Neural-network predictions

We ran ML-r2SCAN+U on Li6Y4Ni7Pd6O28 [C2/m] and found that its hole effective mass is 3.8 m0.